Compound	Space group	Method	Predicted smallest direct band-gap energy Eg,dir [eV]
Be2GaCoO5	Pnma	ML-r2SCAN	2.23
Pb4(BO3)2(SeO4)	P21/c	ML-r2SCAN	3.55
H21C16N7O4	Cc	ML-r2SCAN+U	3.06
Sc2AlCo3Ag6F21	Pmn21	ML-r2SCAN+U	1.97
GaH2Cl5	P1	ML-r2SCAN+rVV10	5.18
RbMgAuTe2	Cmme, No. 67	ML-r2SCAN+rVV10	2.37
HfH8N3O4AsSe	C2/c, No. 15	ML-r2SCAN+rVV10	3.89
Sr5Ta4O15	P-3c1	ML-r2SCANh	4.78